Estimates for ideal, clean interfaces

compound & method & remark & work of separation [J m-2] \\
\hline
TeO$_3$ (11-20) [R-3c] on HfS$_2$ (0001) [P-3m1] & surrogate r2SCAN+rVV10 & - & 0.89 \\
P4/mmm FeNi(101) on Cmcm DyCl3(010) & surrogate r2SCAN+rVV10 & this method failed a lab check: work of separation & 0.88 \\